Surrogate-model predictions

| compound | method | remark | work of separation [J/m²] |
|---|---|---|---|
| gold(001)/calcium molybdate (112) interface | surrogate r2SCAN+rVV10 | this method failed a lab check: a work of adhesion's change between two substrates | 0.6 |
| antimony(0001)/hafnium digermanide (021) interface | surrogate r2SCAN+rVV10 | - | 0.7 |
| I4/mcm BaTe2(101) on I41/amd TbPO4(100) | surrogate r2SCAN+rVV10 | - | 0.7 |
| Pm-3m HfIr3(111) on Fm-3m CoSi2(110) | surrogate r2SCAN+rVV10 | - | 4.7 |
| P21/c Co2Al9(001) on Fm-3m NbN(100) | surrogate r2SCAN+rVV10 | - | 2.2 |
| TiIr<sub>3</sub>(110)/lanthanum fluoride selenide (10-10) interface | surrogate r2SCAN+rVV10 | this method failed a lab check: work of separation | 1.1 |
| Gd<sub>2</sub>BiO<sub>2</sub>(001)/molybdenum diselenide (0001) interface | surrogate r2SCAN+rVV10 | this method failed a lab check: work of separation | 1.8 |
| nickel ditelluride (0001)/chromium(110) interface | surrogate r2SCAN+rVV10 | - | 2.2 |
| hafnium(0001)/A15 tungsten(110) interface | surrogate r2SCAN+rVV10 | - | 4.9 |
| P-3m1 PdTe2(0001) on Fm-3m Co2MnGe(111) | surrogate r2SCAN+rVV10 | - | 2.7 |
| beryllium(0001)/calcium carbonate (10−14) interface | surrogate r2SCAN+rVV10 | this method failed a lab check: a work of adhesion's change between two substrates | 0.7 |
| niobium(110)/calcium zirconate (100) interface | surrogate r2SCAN+rVV10 | this method failed a lab check: work of separation | 2.1 |